Source of all values: a machine-learned model estimating the named method's output, not calculations or measurements. Some random noise has been added.

Property: relaxed separation work; system: NbB(111) (CrB structure) coated with Cr(110), with 1/3 ML of S at the boundary (remark: this method has passed no lab check, and failed one on pairs that react); ML-r2SCAN+rVV10 value: about 2.0 J/m2.
Note on the Au(111)-on-rock salt-type VC(001) interface carrying H at a dose of 1.4e15 cm^-2 (remark: not checked against measurements): work of adhesion (energy per area to part the interface into relaxed surfaces, leaving the impurity where the energy is lower) with ML-r2SCAN is 0.08 J/m2.
The table lists the ML-r2SCAN relaxed work of separation for an interface holding an amount of Cl equivalent to 0.42 ML between NiAl(110) and WSi-ended W5Si3(110) (W5Si3 structure) (remark: not checked against measurements) as 0.05 J/m2.
The ML-r2SCAN+rVV10 number for the relaxed adhesion energy (work per area to split the interface, minimized over which surface keeps the impurity) of the Ir(111)/M′-fergusonite-type YTaO4(010) boundary decorated with B at 7.5 atoms per nm² (remark: this method failed a lab check: a work of adhesion's change between two substrates) is about 2.1 J/m².
Within the ML-r2SCAN+rVV10 approximation, the work of separation after relaxation for Cd(0001) bonded to FeSi-type CoSi(110) with 11.1 atoms/nm² of Ti in between (remark: this method has passed no lab check, and failed one on pairs that react) takes the value 2.1 J/m2.
Checked the ML-r2SCAN+rVV10 work of adhesion (energy per area to part the interface into relaxed surfaces, leaving the impurity where the energy is lower) for the Al3Sc(111)/B-ended VB2(0001) (aluminium diboride structure) interface after the addition of 3.5e14 N atoms per square centimetre (remark: this method has passed no lab check, and failed one on pairs that react) and got 2.7 J/m².
